# Learned estimates of DFT results for materials that may not exist

According to ML-DD-RSH-CAM, F(Te) in B3 magnesium telluride (remark: further charges may be stable) has a (0/-1) acceptor level above the valence band of 2.86 eV.
According to ML-r2SCAN, an AlFeCu2(110) slab (Fm-3m) has an adsorption energy of OH calculated with the r²SCAN functional of -0.78 eV.
At the ML-r2SCAN+rVV10 with HSE06 band edges level, Cmcm CaAg(010) on F-43m AlAs(111)A (remark: this method failed a lab check) shows a φ_Bn of 0.65 eV.
At the ML-HSE06 level, Mg9Rb4Sb14 (C2/c) shows a predicted E_g of 1.09 eV.
At the ML-HSE06+SOC level, the In0.0625Al0.6875Ga0.25As/In0.1875Al0.8125As0.5625P0.4375 interface, coherently strained to (001)-oriented GaAs (remark: this method failed a lab check) shows a barrier height for holes going from In0.0625Al0.6875Ga0.25As to In0.1875Al0.8125As0.5625P0.4375 of 0.28 eV.
According to ML-DD-RSH-CAM, N vacancy in CaMg3Ti4N8 (I41/amd) (remark: further charges may be stable) has a (+1/0) donor level above the valence band of 1.28 eV.
According to ML-r2SCAN with HSE06's shift, amorphous Ti43Ga24S33 (remark: a learned potential made the glass; this method failed a lab check) has a predicted Tauc band gap of 2.53 eV.
At the ML-HSE06 on a learned potential's paths level, V(Cu) migration in CuY2ErO6 (C2/m) (ion charge: 2, path: the easiest) shows a barrier height for migration of 1.97 eV.